YScO3/Ba0.5Sr0.5Hf0.25Ti0.75O3, coherently strained to (001)-oriented Ba0.5Pb0.5Zr0.5Sn0.5O3
functional: an ML model of a dielectric-dependent hybrid+SOC
remark: this method failed a lab check
VBO (YScO3 relative to Ba0.5Sr0.5Hf0.25Ti0.75O3): -0.18 eV